Calculated results with some random noise added

zinc-blende SiGe (F-43m), B on Ge's site next to interstitial F, an ordered alloy / approximate HSE06 (remark: B_Ge–F_i can rearrange into a lower defect; F_i can rearrange into a lower defect) / binding energy E_b (positive means attraction) for B_Ge′ + Fᵢ′ ⇌ (B_Ge-Fᵢ)′′: -0.51 eV
monoclinic Ga₂O₃, germanium-aluminum pair (Ge_Ga–Al_Ga) / approximate HSE06 / binding energy E_b (positive means attraction) for Fermi level at the conduction band minimum: -0.09 eV
indium gallium zinc oxide InGaZnO₄ (P2/m, no. 10), fluorine-tin pair (Fᵢ–Sn_Ga), alloy in an ordered configuration / approximate HSE06 (remark: F_i can rearrange into a lower defect) / binding energy E_b (positive means attraction) for Sn_Ga• + Fᵢ× ⇌ (Sn_Ga-Fᵢ)•: 0.71 eV
2H-WS2 (P63/mmc), O on S's site next to interstitial H / approximate HSE06 / binding energy E_b (positive means attraction) for neutral pair from neutral constituents: 0.55 eV
rutile GeO2 (P42/mnm), Al on Ge's site next to N on O's site / approximate HSE06 / binding energy E_b (positive means attraction) for Al_Ge′ + N_O′ ⇌ (Al_Ge-N_O)′′: -1.07 eV
diamond (C), hydrogen-sulfur pair (Hᵢ–S_C) / approximate HSE06 / E(+/0) - E_VBM: 4.2 eV
indium oxide In₂O₃ (Ia-3, no. 206), Hfᵢ diffusion, bixbyite, net charge +4 / approximate HSE06 (remark: In r2SCAN a form with the displaced host atom further from the guest, or the host further rearranged, lies up to 0.9 eV below the lowest compact form) / migration energy (E_m) for three-dimensional transport: 1.58 eV
Si (Fd-3m, no. 227), Nᵢ diffusion, diamond-cubic, singly negative / approximate r²SCAN / migration energy (E_m) for three-dimensional transport: 0.67 eV
monoclinic ZrO2 (P21/c), Sr on Zr's site next to Ti on Zr's site / approximate HSE06 (remark: the host may rearrange around Sr_Zr–Ti_Zr(0)) / E(0/2−) - E_VBM: 1.7 eV
B1 MgO, fluorine-fluorine pair (F_O–F_O) / approximate HSE06 / binding energy E_b (positive means attraction) for F_O• + F_O• ⇌ (F_O-F_O)••: -0.45 eV
rhombohedral perovskite LaAlO₃, oxygen–lanthanum divacancy (Va_O–Va_La) / approximate HSE06 / E(+/0) - E_VBM: 0.54 eV
Si3N4 (P63/m), Au migration by the interstitial mechanism, β-phase, charge -1 / approximate HSE06 / barrier to migration in the [0 0 1] direction: 0.13 eV
corundum (Al₂O₃), hydrogen-titanium pair (Hᵢ–Ti_Al) / approximate HSE06 / binding energy E_b (positive means attraction) for Ti_Al× + Hᵢ• ⇌ (Ti_Al-Hᵢ)•: 0.26 eV
gallium phosphide GaP (F-43m, no. 216), Fᵢ diffusion, zinc-blende, singly negative / approximate r²SCAN / migration energy (E_m) for three-dimensional transport: 1.34 eV
4H-SiC, vacancy-phosphorus pair (Va_C–P_C) / approximate HSE06 / binding energy E_b (positive means attraction) for P_C• + Va_C• ⇌ (P_C-Va_C)••: 0.15 eV
monoclinic HfO₂, scandium-aluminum pair (Sc_Hf–Al_Hf) / approximate HSE06 / binding energy E_b (positive means attraction) for Al_Hf′ + Sc_Hf′ ⇌ (Al_Hf-Sc_Hf)′′: 0.12 eV
HfSiO4 (I41/amd), Ti on Hf's site / approximate HSE06 / E(+/0) - E_VBM: 0.12 eV
alpha-GaN, vacancy-iron pair (Va_Ga–Fe_Ga) / approximate HSE06 / binding energy E_b (positive means attraction) for Fe_Ga× + Va_Ga′′ ⇌ (Fe_Ga-Va_Ga)′′: 0.39 eV
zinc-blende InP, phosphorus–indium divacancy (Va_P–Va_In) / approximate HSE06 / E(+/0) - E_VBM: 0 eV
A-type La₂O₃, vacancy-yttrium pair (Va_O–Y_La) / approximate HSE06 / E(2+/+) - E_VBM: 3.19 eV
BAs (F-43m, no. 216), Brᵢ diffusion, zinc-blende, singly positive / approximate r²SCAN / migration energy (E_m) for three-dimensional transport: 1.5 eV
α-quartz SiO2 (P3221), P on Si's site next to a vacancy of O / approximate HSE06 / binding energy E_b (positive means attraction) for P_Si′ + Va_O× ⇌ (P_Si-Va_O)′: 1.23 eV
HfZrO4 (Pc), C on O's site next to a vacancy of O, an ordered alloy / approximate HSE06 / E(3+/2+) - E_VBM: 2.54 eV
BN (F-43m, no. 216), Siᵢ diffusion, zinc-blende, doubly positive / approximate HSE06 / migration energy (E_m) for three-dimensional transport: 4.74 eV
cubic ZnS, hydrogen-silver pair (Hᵢ–Ag_Zn) / approximate HSE06 / binding energy E_b (positive means attraction) for neutral pair from neutral constituents: 3.47 eV
ZnTe (F-43m), P on Te's site next to interstitial H / approximate HSE06 / binding energy E_b (positive means attraction) for Fermi level at the conduction band minimum: -0.38 eV
cuprite Cu₂O, hydrogen-hydrogen pair (Hᵢ–Hᵢ) / approximate HSE06 / E(+/0) - E_VBM: 0.01 eV
ZrSiO₄ (I4₁/amd, no. 141), hydrogen-fluorine pair (Hᵢ–F_O) / approximate HSE06 / E(2+/0) - E_VBM: 4.15 eV
Au (Fm-3m, no. 225), gold-vacancy-assisted migration of gold-site aluminum, fcc / approximate r²SCAN / migration energy (E_m) for three-dimensional transport: 0.03 eV
2H-WSe₂ (P6₃/mmc, no. 194), rhenium-phosphorus pair (Re_W–P_Se) / approximate HSE06 (remark: the donor level of Re_W is probably too deep) / binding energy E_b (positive means attraction) for neutral pair from neutral constituents: 1.76 eV
alpha-Ge, phosphorus-bismuth pair (P_Ge–Bi_Ge) / approximate HSE06 / binding energy E_b (positive means attraction) for Bi_Ge• + P_Ge• ⇌ (Bi_Ge-P_Ge)••: -0.36 eV
CuAu-I ordered InGaAs2 (P-4m2), Si on Ga's site next to a vacancy of In, an ordered alloy / approximate HSE06 (remark: Si_Ga–v_In(-1) can rearrange into a lower defect; Si_Ga–v_In(-2) can rearrange into a lower defect; Si_Ga–v_In can rearrange into a lower defect) / E(−/2−) - E_VBM: 0.44 eV